None of the values below was calculated or measured; each is a machine-learned estimate of what the named method would yield. Some random noise has been added.

System: the lithium–tantalum complex (Liᵢ–Ta_Si) in silicon; functional: ML-estimated HSE; E_bind for neutral defects (energy released on pairing): 1.0 eV.
If you need the work of separation (relaxed, with the impurity staying on whichever surface gives the lower energy) for a layer of aluminum (001) on a substrate of Al-terminated aluminum diboride (0001) with Mn at 3/4 monolayer coverage sandwiched between them (remark: not checked against measurements), ML-estimated r²SCAN gives about 3.25 J/m².
Going by ML-estimated HSE, the complex binding energy (positive if bound) for neutral pair from neutral constituents for an Ag-for-In substitution paired with a Cu-for-In substitution in InP (indium phosphide) should be 0.1 eV.
ML-estimated HSE predicts the binding energy (positive if they attract) (between neutral defects) for the chlorine–indium complex (Cl_O–In_Si) in zircon-type ZrSiO4 to be 6.06 eV.
According to ML-estimated r²SCAN+rVV10, the relaxed adhesion energy (work per area to split the interface, minimized over which surface keeps the impurity) for lanthanum oxide (0001) coated with iridium (111), with C at a dose of 7.5e14 cm^-2 at the boundary (remark: this method failed a lab check: a work of adhesion's change between two substrates) equals 1.5 J/m².
